Surrogate-model predictions

ML-r²SCAN+rVV10 run on P4mm PbTiO3(100) grown on I-42d CuPN2(101) finished: work of separation (WoS) = 1.52 J/m²
ML-r²SCAN+rVV10 run on Fm-3m Pb(100) grown on Im-3m V(100) finished: work of separation (WoS) = 2.16 J/m²
ML-r²SCAN+rVV10 run on Cu(001) on top of rhombohedral MoB2-structured MoB2(01−12) (remark: this method has passed no lab check, and failed one on pairs that react) finished: interfacial cleavage energy = 3.38 J/m²
ML-r²SCAN+rVV10 run on Cmcm YGe3(001) grown on Pm-3m MgAu(111) finished: work of separation (WoS) = 1.78 J/m²
ML-r²SCAN+rVV10 run on P6/mmm YGa2(11-20) on Fm-3m PbS(110) (remark: this method failed a lab check: work of separation) finished: work of separation (WoS) = 1.15 J/m²
ML-r²SCAN+rVV10 run on Cmcm Hf3AlN(001) grown on P6_3/mmc GaSe(0001) (remark: this method failed a lab check: work of separation) finished: work of separation (WoS) = 1.16 J/m²
ML-r²SCAN+rVV10 run on P6_3/mmc Zn(0001) grown on Fm-3m NbN(100) finished: work of separation (WoS) = 1.25 J/m²
ML-r²SCAN+rVV10 run on P6/mmm MgB2(10-11) grown on Fm-3m LaTe(100) finished: work of separation (WoS) = 1.64 J/m²
ML-r²SCAN+rVV10 run on Fd-3m LaPt2(110) grown on F-43m GaN(110) (remark: this method failed a lab check: work of separation) finished: work of separation (WoS) = 2.22 J/m²
ML-r²SCAN+rVV10 run on Pb(111) on top of C-terminated antiperovskite-structured Ti3AlC(001) (remark: this method has passed no lab check, and failed one on pairs that react) finished: interfacial cleavage energy = 1.65 J/m²
ML-r²SCAN+rVV10 run on Pmmn RuB2(110) grown on I4/mcm TiSb2(101) finished: work of separation (WoS) = 2.19 J/m²
ML-r²SCAN+rVV10 run on Ta(110) on top of Ti-terminated orthorhombic perovskite-structured CaTiO3(010) (remark: this method failed a lab check: a work of adhesion's change between two substrates) finished: interfacial cleavage energy = 2.65 J/m²
ML-r²SCAN+rVV10 run on Al3Sc(111) on top of scheelite-structured BaWO4(101) (remark: this method failed a lab check: a work of adhesion's change between two substrates) finished: interfacial cleavage energy = 0.62 J/m²
ML-r²SCAN+rVV10 run on P6_3/mmc PtSb(10-11) grown on P6_3/mmc TiSe(10-10) finished: work of separation (WoS) = 1.45 J/m²
ML-r²SCAN+rVV10 run on P-6m2 ZrTe(11-20) grown on I4/mcm Zr2Si(001) finished: work of separation (WoS) = 2.24 J/m²
ML-r²SCAN+rVV10 run on Pm-3m NdCd(110) on Fm-3m InTe(110) finished: work of separation (WoS) = 1.55 J/m²
ML-r²SCAN+rVV10 run on P6/mmm FeSn(0001) grown on Pnma YAlO3(110) (remark: this method failed a lab check: work of separation) finished: work of separation (WoS) = 0.89 J/m²
ML-r²SCAN+rVV10 run on Pm-3m TiRe(100) grown on I4/mcm Ba3TiS5(001) (remark: this method failed a lab check: work of separation) finished: work of separation (WoS) = 1.55 J/m²
ML-r²SCAN+rVV10 run on Pm-3m MgAu(100) grown on P-3m1 Ag2F(10-10) finished: work of separation (WoS) = 2.91 J/m²
ML-r²SCAN+rVV10 run on I4/mmm Pr2O2Te(103) on R3m GeTe(11-20) finished: work of separation (WoS) = 0.62 J/m²
ML-r²SCAN+rVV10 run on Immm Nb3B4(001) grown on I-4 InPS4(100) (remark: this method failed a lab check: work of separation) finished: work of separation (WoS) = 2.05 J/m²
ML-r²SCAN+rVV10 run on Pnma NiGe(101) grown on P-3m1 La2O3(0001) (remark: this method failed a lab check: work of separation) finished: work of separation (WoS) = 1.05 J/m²
ML-r²SCAN+rVV10 run on Pm-3m FeRh(110) grown on P-6m2 MoP(10-10) finished: work of separation (WoS) = 3.51 J/m²
ML-r²SCAN+rVV10 run on P6/mmm ThNi2(10-11) grown on Pnma Cs2S(001) (remark: this method failed a lab check: work of separation) finished: work of separation (WoS) = 0.81 J/m²